Surrogate-model predictions for materials that may not exist

[ML-r²SCAN with HSE06 band edges] film of MgIn on 4H-SiC (000-1) (remark: this method failed a lab check): n-SBH = 2.0 eV
[ML-r²SCAN with HSE06 band edges] VH2 on Si(110), with segregated Al (remark: this method failed a lab check): n-SBH = 0.4 eV
[ML-r²SCAN with HSE06 band edges] RhO2 on O-terminated diamond(111) (remark: this method failed a lab check): n-SBH = 3.7 eV
[ML-r²SCAN with HSE06 band edges] YRh5 on AlGaN2(0001) (remark: this method failed a lab check): n-SBH = 2.0 eV
[ML-r²SCAN with HSE06 band edges] film of TiCu2Al on BAs (110) (remark: this method failed a lab check): n-SBH = 1.4 eV
[ML-r²SCAN with HSE06 band edges] film of ScPd on Si (100) (remark: this method failed a lab check): n-SBH = 0.2 eV
[ML-r²SCAN with HSE06 band edges] film of HfH2 on AlGaAs2 (001) (remark: this method failed a lab check): n-SBH = 0.7 eV
[ML-r²SCAN with HSE06 band edges] film of Hf5Si3 on Si (100), with segregated P (remark: this method failed a lab check): n-SBH = 0.3 eV
[ML-r²SCAN with HSE06 band edges] film of TiCr2 on InGaP2 (110) (remark: this method failed a lab check): n-SBH = 0.8 eV
[ML-r²SCAN with HSE06 band edges] film of V3Pt on Si (110) (remark: this method failed a lab check): n-SBH = 0.5 eV
[ML-r²SCAN with HSE06 band edges] film of Be5Au on AlGaN2 (000-1) (remark: this method failed a lab check): n-SBH = 1.8 eV
[ML-r²SCAN with HSE06 band edges] film of Er5Ga3 on O-terminated diamond (110) (remark: this method failed a lab check; 4f levels left out): n-SBH = 3.4 eV